Pt2USi2 in I4/mmm, no. 139 was studied in ML-r²SCAN, where its elastic modulus c12 equals 90 GPa.
Within ML-r²SCAN, Fe4AgCa5 in P4/mmm, no. 123 is found to have an elastic modulus c12 of 21 GPa.
Within ML-r²SCAN, Al6MgSe in P-1, no. 2 is found to have an elastic modulus c12 of 43 GPa.
Pd9Zr2Y in P4/mmm, no. 123 was studied in ML-r²SCAN, where its elastic modulus c12 equals 125 GPa.
Zn2Ag3Sc2 in C2/m, no. 12 was studied in ML-r²SCAN, where its elastic modulus c12 equals 76 GPa.
Within ML-r2SCAN+rVV10, C8H10BNaO10 in P-1 is found to have an elastic modulus c12 of 14 GPa.
Au2Pd5CuInHf in F-43m, no. 216 was studied in ML-r²SCAN, where its elastic modulus c12 equals 152 GPa.
MgNbGa5Cu3 in P-3m1 was studied in ML-r²SCAN, where its elastic modulus c12 equals 79 GPa.
Co2TaAl in P4/mmm was studied in ML-r²SCAN, where its elastic modulus c12 equals 134 GPa.
Within ML-r²SCAN, Sc3Ca3BaC3Se3 in I222, no. 23 is found to have an elastic modulus c12 of 36 GPa.
Within ML-r²SCAN, CuCo3V4 in P4/mmm, no. 123 is found to have an elastic modulus c12 of 119 GPa.
MgZr2Se4 in C2/m was studied in ML-r²SCAN, where its elastic modulus c12 equals 35 GPa.